Estimates, from a fitted model

The accepted ML-estimated index of refraction of O₁₂P₂TbVYb₂ is 1.90.
Thanks — so La₂O₇Pt₂ has an ML-estimated refractive index of 2.4, right?
Working with KAl(SeO4)2? Remember its ML-estimated index of refraction is 1.66.
AuOI — ML-estimated refractive index n: 3.16
The ML-estimated refractive index n of tellurium(II) oxide (TeO) is 2.72 (room temperature).